According to an ML model of the study of adsorption in HSE06+D4 (starting from r2SCAN+rVV10's structures), a (311)-oriented La5In2N6 surface in C2/m, monoclinic has an E_ads of CO (HSE06+D4) of -1.62 eV.